Estimates from a network trained on simulations for known or invented materials.

According to ML-r²SCAN, Cu2AuB3 (R-3m) has a room-temperature resistivity of 13.7 μΩ cm.

At the ML-HSE06 + SOC level, CdSe/CdS0.375Se0.625 on ZnTe(110) (remark: this method failed a lab check) shows a conduction band offset of CdS0.375Se0.625 with respect to CdSe of -0.02 eV.

According to ML-r²SCAN, BaCd2InSn (R-3m, no. 166) has a bulk modulus B of 40.0 GPa.

According to ML-r²SCAN, SrSn3S4O16 (Pbcn) has a r2SCAN electronic dielectric constant of 3.09.

According to ML-GW (G₀W₀@r²SCAN), Cs2KTlO3 (P21) has a predicted bandgap of 3.48 eV.

According to ML-r²SCAN+rVV10, melt-quenched amorphous indium tin silicon oxide (Sn/(In+Sn+Si) = 0.26, Si/(In+Sn+Si) = 0.13) (remark: a learned potential made the glass) has a density ρ of 6.25 g/cm3.

According to ML-r²SCAN with HSE06 band edges, H at the Se position in MgSe2 (Pa-3, no. 205) (remark: further charges may be stable) has a transition level ε(0/1−) measured from the VBM of 1.01 eV.

At the ML-r²SCAN+rVV10 with HSE06 band edges level, the GaPO4(0001)/GeSe(001) interface shows a valence band offset of GaPO4 with respect to GeSe of -3.51 eV.